Surrogate-model predictions for known or invented materials (not calculations):

[ML-r²SCAN+rVV10] iron hafnium selenide Fe2HfSe4 [R-3m]: maximum local magnetic moment = 3.31 μB
[ML-r²SCAN+U] Rb3Co(CO3)Cl4 [Pnma]: E(next same-spin CB) − E(lowest CB) = 0.00 eV